Surrogate-model predictions for possibly hypothetical materials:

tetragonal AsBiPd5 (space group P4/mmm, tetragonal), (1 0 0) surface plane by an ML model of the study of adsorption in HSE06+D4 (starting from r²SCAN's structures) -> adsorption energy of H by HSE06+D4 -0.4 eV
monoclinic AuLa2Pt (space group P21/m, monoclinic), (1 0 2) surface plane by ML-RPBE -> adsorption energy of N by RPBE -0.8 eV
TaRu2 (space group I41/amd), (100) surface by an ML model of the study of adsorption in HSE06+D4 (starting from r²SCAN's structures) -> adsorption energy of H by HSE06+D4 -1.0 eV
Tm3Pd8Sb4 (space group Fm-3m), (331) surface by ML-RPBE -> adsorption energy of OH by RPBE -1.3 eV
tetragonal CrMgZr2 (space group P4mm, tetragonal), (0 0 1) surface plane by ML-RPBE -> adsorption energy of O by RPBE -2.2 eV
trigonal C3HfSc2 (space group P-3m1, trigonal), (0001) surface plane by an ML model of the study of adsorption in HSE06+D4 (starting from r²SCAN's structures) -> adsorption energy of O by HSE06+D4 -1.8 eV
triclinic Mo5V2W2 (space group P-1, triclinic), (1 0 0) surface plane by ML-RPBE -> adsorption energy of Cl by RPBE -2.0 eV
orthorhombic B4Co5Sm2 (space group Fmmm, orthorhombic), (0 1 0) surface plane by ML-RPBE -> adsorption energy of S by RPBE -3.1 eV
hexagonal NiS8Ta4 (space group P63/mmc, hexagonal), (0001) surface plane by an ML model of the study of adsorption in HSE06+D4 (starting from r²SCAN+rVV10's structures) -> adsorption energy of CO by HSE06+D4 -1.5 eV
Re4As5S4 (space group F-43m), (110) surface by ML-r2SCAN -> adsorption energy of O by r2SCAN 0.3 eV
hexagonal GeNi2Te5 (space group P63/mmc, hexagonal), (10-10) surface plane by ML-RPBE -> adsorption energy of H by RPBE 0.2 eV
tetragonal Al3InZr12 (space group P4/mmm, tetragonal), (1 0 0) surface plane by ML-r2SCAN -> adsorption energy of OH by r2SCAN -2.6 eV
orthorhombic B4WY (space group Pbam, orthorhombic), (2 1 1) surface plane by ML-RPBE -> adsorption energy of N by RPBE -1.5 eV
trigonal As2In3 (space group P-3m1, trigonal), (11-20) surface plane by ML-RPBE -> adsorption energy of CO by RPBE -0.1 eV
rhombohedral NiPtSi4 (space group R-3m, rhombohedral), (01-12) surface plane by ML-r2SCAN -> adsorption energy of NH3 by r2SCAN -1.0 eV
triclinic AlFe7O12 (space group P-1, triclinic), (1 1 0) surface plane by an ML model of the study of adsorption in HSE06+D4 (starting from r²SCAN's structures) -> adsorption energy of H by HSE06+D4 -1.4 eV
orthorhombic Cu3PtZn4 (space group Pmm2, orthorhombic), (0 0 1) surface plane by ML-RPBE -> adsorption energy of CO by RPBE -0.4 eV
orthorhombic CrHfSi (space group Pnma, orthorhombic), (1 0 1) surface plane by ML-r2SCAN -> adsorption energy of F by r2SCAN -2.8 eV
monoclinic CsO6TlV2 (space group C2/c, monoclinic), (0 1 0) surface plane by an ML model of the study of adsorption in HSE06+D4 (starting from r²SCAN's structures) -> adsorption energy of H2O by HSE06+D4 -0.7 eV
tetragonal CeGeMn (space group P4/nmm, tetragonal), (0 0 1) surface plane by ML-RPBE -> adsorption energy of N by RPBE -0.9 eV
Y7HfMn8In2Ni14 (space group P6322), (11-21) surface by an ML model of the study of adsorption in HSE06 (starting from r²SCAN's structures) -> adsorption energy of Cl by HSE06 -2.6 eV
monoclinic PtSr2 (space group C2/m, monoclinic), (1 1 -2) surface plane by ML-r2SCAN -> adsorption energy of O by r2SCAN -2.0 eV
Ca2Sc2Zn21In2Pd (space group C2/m), (20-1) surface by ML-RPBE -> adsorption energy of O by RPBE -1.2 eV
Zr4SbS8 (space group R-3m), (0001) surface by ML-RPBE -> adsorption energy of O by RPBE 0.2 eV
orthorhombic Ag3AlP2 (space group Ibam, orthorhombic), (0 1 0) surface plane by an ML model of the study of adsorption in HSE06 (starting from r²SCAN's structures) -> adsorption energy of F by HSE06 -0.1 eV
orthorhombic CrMoNi2 (space group Amm2, orthorhombic), (1 1 1) surface plane by ML-r2SCAN -> adsorption energy of CO by r2SCAN -2.3 eV
rhombohedral BiNb3 (space group R3m, rhombohedral), (10-14) surface plane by ML-r2SCAN -> adsorption energy of OOH by r2SCAN 2.0 eV
BaCaNi (space group C2/m), (112) surface by an ML model of the study of adsorption in HSE06+D4 (starting from r²SCAN's structures) -> adsorption energy of O by HSE06+D4 -2.2 eV
cubic MgO4Rh2 (space group Fd-3m, cubic), (1 0 0) surface plane by ML-r2SCAN -> adsorption energy of Cl by r2SCAN -1.5 eV
monoclinic CaNiO6Ti2 (space group C2/c, monoclinic), (1 1 0) surface plane by ML-r2SCAN -> adsorption energy of H2O by r2SCAN -1.0 eV
trigonal GeSnSr (space group P-3m1, trigonal), (0001) surface plane by ML-RPBE -> adsorption energy of H by RPBE -0.1 eV
trigonal Pd12Pt3RuSb16 (space group P-3m1, trigonal), (10-10) surface plane by ML-RPBE -> adsorption energy of S by RPBE -0.1 eV